(01-1) CuZn7Ge8N16 surface (P1, No. 1) by ML-r²SCAN → ionisation energy 5.48 eV
amorphous Si0.5Al0.25Y0.25OxNy (N/(N+O) = 0.39) by ML-r2SCAN+rVV10 (remark: a learned potential made the glass) → density (d) 3.57 g/cm3
NaBaSb (F-43m) by ML-r2SCAN+rVV10 → elastic shear modulus 14.5 GPa
(10-1) ScVCoB6 surface (P2/m, No. 10) by ML-RPBE → ΔE_O (RPBE) -1.50 eV
Zr5InBi3 (P63/mcm), (0001) surface by ML-r²SCAN → specific surface energy 1.19 J/m²
La3Ir electrode on Al2O3 by ML-r²SCAN (remark: a learned potential made the glass; this method failed a lab check) → gate electrode EWF 3.36 eV
Cs4Ga3BTe8 (Cc), Cs on B's site by ML-r2SCAN with HSE06 band edges (remark: further charges may be stable) → (+1/0) thermodynamic transition level above the valence band edge 0.44 eV
Cd in W at 400 K by ML-r²SCAN → ΔG_seg (bulk → GB) -1.47 eV
CuHg2GaTe4 (I-42m, No. 121) by ML-r2SCAN+rVV10 (remark: without LO-TO splitting) → ω_max(Γ) 193 cm^-1
Hf4CoAuSi2 (Pm, No. 6) by ML-r²SCAN → Drude plasma frequency 2.60 eV
CaZn2Mn3F8 (C2/m, No. 12) by ML-r2SCAN+U → heat of formation -2.67 eV atom⁻¹
interface of SrSn0.25Ti0.75O3 with NaSbO3, pseudomorphic on Sr0.5Ca0.5TiO3(001) by an ML model of a dielectric-dependent hybrid + spin-orbit coupling (remark: this method failed a lab check) → conduction band offset Ec(NaSbO3) − Ec(SrSn0.25Ti0.75O3) -1.13 eV
Ba3YInS6 (R-3c, No. 167) by ML-r2SCAN+rVV10 (remark: without LO-TO splitting) → ω_max(Γ) 314 cm^-1
(101) Cs4Te3Ni3 surface (P2_1, No. 4) by ML-r2SCAN+rVV10 → specific surface energy 0.27 J/m²
monolayer SnS2 on Al(110) by ML-r2SCAN+rVV10 with HSE06 band edges (remark: this method failed a lab check) → φBn 0.89 eV
Pb2MnTeO6 (C2/m, No. 12) by ML-r2SCAN+U → heat of formation -1.47 eV atom⁻¹
NaLiSb2S4 (P1, No. 1), neutral vacant S site, sulfur-rich environment by ML-r²SCAN → energy of formation 1.31 eV
ScCu2As (Fd-3m, No. 227), copper–scandium anti-site defect pair, charge: 0 by ML-r²SCAN → ΔE for site exchange of a nearby atom pair 1.64 eV
Ge/Al0.875Ga0.125As on In0.125Al0.875As(001) by ML-HSE06 + spin-orbit coupling (remark: this method failed a lab check) → valence band offset Ev(Ge) − Ev(Al0.875Ga0.125As) 1.13 eV
CuPd(110)/Al-ended LiAlO2(101) (γ-LiAlO2 structure) interface by ML-r2SCAN+rVV10 with HSE06 band edges → φBn 3.56 eV
Zn2V2O7 (C2/c), N on O's site, in the growth that favours it most by ML-r2SCAN with HSE06 band edges (remark: further charges may be stable) → formation energy (EF = Eg/2) 3.45 eV
La3FeO6 (C2, No. 5) by ML-r2SCANh → low-frequency dielectric constant 17.1
Pt3Cd2P (P4_132, No. 213), Cd vacancy diffusion, path: the easiest by ML-r2SCAN on a learned potential's paths → migration energy 0.72 eV
Y impurity in Pd at T = 500 K by ML-r²SCAN → ΔG_seg (bulk → GB) -0.47 eV